# ML estimates (not calculations)

ML-r2SCAN predicts that the (331) surface of MoCrMn4 [F-43m] has a work function φ of 4.10 eV. ML-r2SCAN gives amorphous 85TeO₂-9TiO₂-6HfO₂ (mol%) (remark: a learned potential made the glass) a static dielectric constant of 22.6. ML-DD-RSH-CAM predicts that the Sb vacancy in MgNb₂Co₃Sb₃ [#9] (remark: further charges may be stable) has a (0/−1) thermodynamic transition level above the valence band edge of 0.77 eV. ML-r2SCAN+rVV10 predicts that CsInP [#12] has an electron effective mass m* of 0.36 m_e. ML-r2SCAN with HSE06 band edges gives Hf₃Si₂ on a Ge (111) substrate (remark: this method failed a lab check) an electron barrier height of 0.53 eV. ML-r2SCAN gives V₂₁SnIr₃N₇O₄ [#1] a bulk modulus B of 235 GPa. ML-r2SCAN predicts that the (001) surface plane of Rb₂Re₃S₆ [#15] (from the bulk band edges) has an ionization potential (IP) of 3.61 eV. ML-r2SCAN+rVV10 gives Rb₂UO₂Cl₄ [#14] (300 K) a lattice thermal conductivity without isotope scattering of 0.42 W m⁻¹ K⁻¹. ML-r2SCAN+rVV10 predicts that the 1L α-In₂Se₃ (tetrahedral In down)/Mg (101̄0) interface has a work per unit area to rigidly separate the interface of 1.10 J/m^2. ML-r2SCAN+rVV10 with HSE06 band edges gives cubic LaAlO₃ (110) contacted by TiSi₂ (021) (Cmcm) (remark: this method failed a lab check) an electron barrier height of 0.74 eV. ML-r2SCAN+rVV10 gives Mg₅NiSbTe₈Pd [#147] a shear elastic modulus of 20.0 GPa. ML-r2SCAN+rVV10 with HSE06 band edges predicts that the Li₂S (110)/CuInS₂ (103) heterojunction has a valence-band offset (Li₂S minus CuInS₂) of -1.32 eV. ML-r2SCAN+rVV10 with HSE06 band edges predicts that the B₆O (101̄1)/BiInO₃ (100) heterojunction has a valence-band offset (B₆O minus BiInO₃) of 1.14 eV. ML-r2SCAN with HSE06's shift predicts that amorphous 38.1La₂O₃-31.4B₂O₃-30.5GeO₂ (mol%) (remark: a learned potential made the glass; this method failed a lab check) has a predicted optical gap E_opt from Tauc extrapolation of 5.82 eV. ML-r2SCAN gives PdHf15S32 [R3m] a bulk modulus B of 41.6 GPa. ML-r2SCAN predicts that the neutral N vacancy in HfTiN₂ [#166] (nitrogen chemical potential at its upper limit) has an E_form of 3.47 eV. ML-r2SCAN with HSE06 band edges predicts that TiSi2 on SiGe(110) (remark: this method failed a lab check) has an electron barrier height of 0.64 eV. ML-r2SCAN+rVV10 predicts that amorphous Al81Ti19 oxide (remark: a learned potential made the glass) has an energy of formation from the elements of -3.25 eV per atom. ML-r2SCAN predicts that the (110) surface of Ba2CuO3 [C2/c] has a surface energy γ of 0.70 J/m^2. ML-HSE06 predicts that Nb on Hf's site in Hf3N4 [I-43d] (remark: further charges may be stable) has a (0/−1) thermodynamic transition level above the valence band edge of 2.00 eV. ML-r2SCAN+rVV10 gives amorphous Ge12S88 (remark: a learned potential made the glass) an E-modulus of 10.6 GPa. ML-PBEsol predicts that La4N3F [P-62c] has a bulk resistivity at room temperature of 57 uOhm cm. ML-r2SCAN gives a Tl₃Pt/HfSiO₄ gate stack (remark: a learned potential made the glass) an unrelaxed W_ad of 0.26 J/m^2. ML-r2SCAN+rVV10 gives the 1L phosphorene/Cu (111) interface a work per unit area to rigidly separate the interface of 1.49 J/m^2.